Surrogate-model predictions

Compound; Theory; Remark; W_sep [J m-2]
ScN(100) with a LaSb(100) overlayer; surrogate r2SCAN+rVV10; this method failed a lab check: work of separation; 0.85
P4/mmm TaRu(111) on P4/nmm CaHCl(001); surrogate r2SCAN+rVV10; this method failed a lab check: work of separation; 0.68
YbIn(111) with a ThTe(111) overlayer; surrogate r2SCAN+rVV10; -; 2.75
ZnGa2O4(111) with a TiSe2(0001) overlayer; surrogate r2SCAN+rVV10; this method failed a lab check: work of separation; 0.82
LaInO3(110) with a Ni3Sn4(001) overlayer; surrogate r2SCAN+rVV10; this method failed a lab check: work of separation; 1.06
Ni2Si(001) with a Ni3Sn4(001) overlayer; surrogate r2SCAN+rVV10; -; 2.61
Ir(110) with a Ru(0001) overlayer; surrogate r2SCAN+rVV10; -; 5.21
SnO2(101) with a monoclinic MoO2(10-1) overlayer; surrogate r2SCAN+rVV10; this method failed a lab check: work of separation; 3.49
Zr(0001) on Nb-ended Nb2AlC(0001) (211 MAX structure); surrogate r2SCAN+rVV10; this method has passed no lab check, and failed one on pairs that react; 4.56
Co2Al9(001) with a CuAu(110) overlayer; surrogate r2SCAN+rVV10; -; 3.21
ThGe(100) with a LaZn5(11-21) overlayer; surrogate r2SCAN+rVV10; -; 1.85
Sr2Si(010) with a MgSiN2(100) overlayer; surrogate r2SCAN+rVV10; -; 1.73